Surrogate-model predictions

1. TaN(10$\bar{1}$1) [P$\bar{6}$2m] on cubic HfC(100): ML-r2SCAN+rVV10 work of interfacial separation 2.18 J/m2
2. Na(110)/antifluorite-structured Li$_{2}$O(111) interface: ML-r2SCAN+rVV10 (remark: this method failed a lab check: a work of adhesion's change between two substrates) work of separation (WoS) 0.24 J/m2
3. L12 ScRh$_{3}$(111) on trigonal GaAsO$_{4}$(01$\bar{1}$2): ML-r2SCAN+rVV10 (remark: this method failed a lab check: work of separation) work of interfacial separation 2.02 J/m2
4. Fm-3m ThN(100) on Im-3m W(100): ML-r2SCAN+rVV10 work of interfacial separation 2.91 J/m2
5. spinel MgSc$_{2}$S$_{4}$(100) on stannite Ag$_{2}$ZnSnS$_{4}$(001): ML-r2SCAN+rVV10 work of interfacial separation 0.54 J/m2
6. Cmcm NbB(010) on Ibam Ba2ZnBi2(010): ML-r2SCAN+rVV10 (remark: this method failed a lab check: work of separation) work of interfacial separation 1.55 J/m2
7. fcc Pd(110) on trigonal SiTe$_{2}$(0001): ML-r2SCAN+rVV10 work of interfacial separation 2.45 J/m2
8. triclinic HfZrO$_{4}$(101) [baddeleyite (-101)] on trigonal BaMg$_{2}$P$_{2}$(10$\bar{1}$1): ML-r2SCAN+rVV10 work of interfacial separation 1.28 J/m2
9. hexagonal MnAs(10$\bar{1}$0) on rhombohedral MoS$_{2}$(0001): ML-r2SCAN+rVV10 (remark: this method failed a lab check: work of separation) work of interfacial separation 0.31 J/m2
10. orthorhombic PbCl$_{2}$(101) on tetragonal AuI(001): ML-r2SCAN+rVV10 work of interfacial separation 0.18 J/m2
11. Pnma Ba3GeO(010) on P-3m1 Sm2O2S(01-11): ML-r2SCAN+rVV10 work of interfacial separation 0.98 J/m2
12. hexagonal Ti(10$\bar{1}$0) on cubic PbTe(100): ML-r2SCAN+rVV10 (remark: this method failed a lab check: work of separation) work of interfacial separation 2.19 J/m2
13. monoclinic TaSb$_{2}$(10$\bar{1}$) on tetragonal Ta$_{2}$B(101): ML-r2SCAN+rVV10 work of interfacial separation 2.47 J/m2
14. tetragonal CuAl$_{2}$(211) on fcc Pd(100): ML-r2SCAN+rVV10 work of interfacial separation 4.83 J/m2
15. orthorhombic AgCu$_{2}$PS$_{4}$(010) on δ-ZnCl$_{2}$(100): ML-r2SCAN+rVV10 work of interfacial separation 0.61 J/m2
16. Fm-3m Ag(111) on Pm-3m LuPd(100): ML-r2SCAN+rVV10 work of interfacial separation 2.65 J/m2